- Ta27.9Mg1.2O70.9 glass: ML-r2SCAN+rVV10 (remark: a learned potential made the glass) elastic modulus (E) 93 GPa
- orthorhombic SrZn5Re9Rh3 (Pbam, #55): ML-r2SCAN meta-GGA bulk modulus K 202 GPa
- non-crystalline GaAs (atomic ratio Ga:As = 87:13): an ML model of a learned potential density 4.8 g cm⁻³
- Al30.9Zr10.3O42.3N16.5 glass: ML-r2SCAN+rVV10 (remark: a learned potential made the glass) density 3.9 g cm⁻³